Machine-learning estimates for real and hypothetical materials:

## melt-quenched amorphous Fe₀.₆₇Zr₀.₁₃B₀.₂
ML-DFT-r2SCAN results
remark: a learned potential made the glass
dens.: 7.18 g/cc

## SbSc₅Se₄ (001) surface in Immm
ML-DFT-r2SCAN results
work function φ: 3.15 eV